formula  method  remark  modulus of elasticity in tension [GPa]
glassy 65TiO2-35SiO2 (mol%)  ML-r2SCAN+rVV10  a learned potential made the glass  86
glassy As3Te64Se33  ML-r2SCAN+rVV10  a learned potential made the glass  17.4